Calculated results with some random noise added

We ran approximate HSE06 on a nearest-neighbor pair of substitutional Sr on the Hf sublattice and substitutional Mg on the Hf sublattice in Hf0.5Zr0.5O2 in hafnia's polar orthorhombic form, with Hf and Zr in alternate (001) planes (remark: the host may rearrange around Mg_Hf(0)) and found that its binding energy (positive if they attract) (between neutral defects) is 1.04 eV. When a complex of yttrium at a hafnium site and yttrium replacing a hafnium atom in polar orthorhombic HfO2 is calculated with approximate HSE06, the binding energy with the Fermi level at mid-gap is -0.44 eV. When an As_Si substitution next to magnesium replacing a silicon atom in 4H-SiC is calculated with approximate HSE06, the binding energy of the pair in charge state +1 is 0.37 eV. When Ca on Ga's site next to a vacancy of O in β-Ga2O3 is calculated with approximate HSE06, the association energy for Ca_Ga(-1) + v_O(+2) → Ca_Ga–v_O(+1) is 1.26 eV. We ran approximate HSE06 on a complex of a vacancy left by a missing Zr atom and an interstitial H atom at nearest-neighbour separation in monoclinic ZrO2 (remark: v_Zr can rearrange into a lower defect) and found that its stabilization energy of the pair in v_Zr(-4) + H_i(+1) → v_Zr–H_i(-3) is 2.21 eV. We ran approximate HSE06 on carbon substituting for gallium next to indium at a gallium site in wurtzite GaN (P63mc) and found that its energy released by the reaction C_Ga(+2) + In_Ga(0) → C_Ga–In_Ga(+2) is 0.22 eV. We ran approximate HSE06 on the B_Si-Li_i complex in diamond cubic Si and found that its fixed-charge binding energy for B_Si(-1) + Li_i(+1) → B_Si–Li_i(0) is 0.71 eV.